Predictions of a model fitted to DFT for known or invented materials (not first-principles results).

[ML-r2SCAN] NaCu2Ti3O8(OH) (space group P-1), (100)-oriented surface: ionization potential (IP) = 5.99 eV
[ML-r²SCAN+rVV10] ZnGa2SiN4 (space group I-42m), (102) surface: ionization potential (IP) = 5.61 eV